Machine-learning estimates, not calculations

C2/m MgV₂O₆(101̄) on a R3̄m RbLuO₂(0001) substrate was studied in ML-r2SCAN+rVV10, where its W_sep equals 0.55 J/m².
Within ML-r2SCAN+rVV10, Pm3̄m YbIn(110) on a P6₃/mmc K₃Bi(0001) substrate (remark: this method failed a lab check: work of separation) is found to have a W_sep of 0.75 J/m².
Fd-3m Fe3O4(110) on Cmcm AgCuS(110) was studied in ML-r2SCAN+rVV10 (remark: this method failed a lab check: work of separation), where its W_sep equals 0.88 J/m².
Within ML-r2SCAN+rVV10, Fm-3m Pd(100) on Fm-3m Li3Sb(110) (remark: this method failed a lab check: work of separation) is found to have a W_sep of 2.62 J/m².
P4/mmm NbIr(110) on a Pm3̄m ErMg(110) substrate was studied in ML-r2SCAN+rVV10, where its W_sep equals 3.49 J/m².
Fd-3m ScNi2(111) on I4/mmm Na2HgO2(110) was studied in ML-r2SCAN+rVV10 (remark: this method failed a lab check: work of separation), where its W_sep equals 3.03 J/m².
P6₃/mmc Ti(101̄1) on a Pm3̄n Mo₃Ge(111) substrate was studied in ML-r2SCAN+rVV10, where its W_sep equals 4.9 J/m².
P6/mmm YbSi₂(112̄1) on an I4/mmm In(101) substrate was studied in ML-r2SCAN+rVV10, where its W_sep equals 1.16 J/m².